crystal  symmetry  case  functional  remark  result
amorphous Si83N17 oxide  -  -  ML-r2SCAN with HSE06's shift  a learned potential made the glass; this method failed a lab check  predicted E$_{Tauc}$ 6.31 eV
cubic Th$_3$NbCrMo$_{17}$  No. 221  -  ML-r2SCAN  -  predicted band gap E$_g$ 0.00 eV
monoclinic BiPd$_6$Rh$_2$  No. 12  -  ML-r2SCAN+rVV10  -  predicted band gap E$_g$ 0.00 eV
tetragonal copper(II) phosphide  No. 139  -  ML-r2SCAN+rVV10  -  formation energy per atom 0.04 eV atom⁻¹
tetragonal GaAlAs$_2$  No. 122  aluminum vacancy diffusion, ion charge: 3, path: the easiest  ML-HSE06 on a learned potential's paths  -  E$_m$ 1.89 eV
Li2YHg3Bi2Pb4  Pm  -  ML-r2SCAN  -  predicted band gap E$_g$ 0.00 eV
cubic TiIr$_3$(111) surface  No. 221  -  ML-RPBE  -  H adsorption energy (RPBE) -0.60 eV
tetragonal LiZn$_2$GaO$_4$  No. 121  -  ML-r2SCAN  without LO-TO splitting  highest optical phonon frequency at Γ 620 cm^-1
Si$_{0.375}$Ge$_{0.625}$–Si$_{0.78125}$Ge$_{0.1875}$Sn$_{0.03125}$ heterointerface (substrate: Si$_{0.75}$Ge$_{0.25}$(001))  -  -  ML-HSE06 + SOC  this method failed a lab check  valence band discontinuity ΔE$_v$ (positive if higher in the first layer) 0.34 eV
ZrAl2Si2O9  I-4  -  ML-HSE06  -  static k value 5.94
Sr6Y6H20C14O19  P-1  -  ML-r2SCAN  without LO-TO splitting  highest optical phonon frequency at Γ 3215 cm^-1
CdGeP2  I-42d  O on P's site  ML-r2SCAN with HSE06 band edges  further charges may be stable  charge-state transition level (-/0) referenced to the VBM 0.87 eV
monoclinic NaSb$_3$O$_8$  No. 15  substitutional palladium on the antimony site (Pd$_\text{Sb}$)  ML-HSE06  further charges may be stable  charge-state transition level (0/+) referenced to the VBM 0.63 eV
hexagonal Mg$_2$Sc$_3$AlSe$_8$(10$\bar{1}$2) surface  No. 194  -  ML-r2SCAN  -  surface energy γ 0.59 J/m^2
rhombohedral In$_2$BiTe  No. 166  Bi and In on each other's sites, charge: 0  ML-r2SCAN  -  energy required to interchange two atoms on nearby lattice sites 0.30 eV
film of crystalline Ru$_3$Pt on amorphous Al$_2$O$_3$  -  -  ML-r2SCAN  a learned potential made the glass  unrelaxed W$_{sep}$ 1.30 J/m^2